Surrogate-model predictions

ML-predicted HSE06 predicts that a complex of Te replacing an O atom and a Li atom at an interstitial site in quartz (SiO2) (space group P3221) (remark: shallow levels aren't counted) has a thermodynamic charge transition level (+1/-1) from the valence band of 6.05 eV.
ML-HSE06 gives one N atom in an interstitial position with an interstitial Be atom as its nearest neighbour in sapphire (Al2O3) (remark: shallow levels aren't counted) a E(+1/-1) − E_VBM of 6.59 eV.
estimated HSE06 gives the nearest-neighbour pair of an interstitial Mn atom and O substituting for S in bulk 2H-MoS2 (remark: shallow levels aren't counted) a +2/+1 ionization level above the VBM of 0.8 eV.
ML-estimated HSE06 predicts that Cl on O's site next to W on Zr's site in baddeleyite (ZrO2) (remark: shallow levels aren't counted) has a transition level above valence band (0/-1) of 4.74 eV.
ML-predicted HSE06 predicts that Ca on In's site next to Ge on In's site in bixbyite In2O3 (space group Ia-3) (remark: shallow levels aren't counted) has a +1/0 ionization level above the VBM of 0.47 eV.
ML-estimated HSE06 predicts that As on N's site next to O on N's site in orthorhombic Si2N2O (remark: shallow levels aren't counted) has a location of ε(+2/+1) above the valence band edge of 0.58 eV.
ML-estimated HSE06 predicts that a single K interstitial adjacent to Re occupying one Al site in wurtzite AlN (remark: shallow levels aren't counted) has a transition level above valence band (+3/+2) of 1.54 eV.
ML-estimated HSE06 predicts that the first-neighbour pair formed by a vacant C site and an extra Cu atom between lattice sites in C (space group Fd-3m) (remark: shallow levels aren't counted) has a 0/-1 thermodynamic level (from VBM) of 2.45 eV.
ML-predicted HSE06 predicts that Li on W's site next to Ta on W's site in 2H-WSe2 (remark: shallow levels aren't counted) has a position of the -2/-3 level above the VBM of 1.24 eV.
ML-estimated HSE06 gives a Mo_Si substitution beside a carbon atom occupying an oxygen site in HfSiO4 (space group I41/amd) (remark: shallow levels aren't counted) a ε(+5/+4) − E_V of 1.63 eV.
ML-HSE06 predicts that the Al_Hf-V_Hf complex in m-HfO2 (remark: shallow levels aren't counted) has a ε(-3/-5) − E_V of 2.46 eV.
ML-estimated HSE06 predicts that a complex of the Ba-on-Si substitution and a vacant N site at nearest-neighbour separation in beta-Si3N4 (space group P63/m) (remark: shallow levels aren't counted) has a E(+1/-1) − E_VBM of 1.78 eV.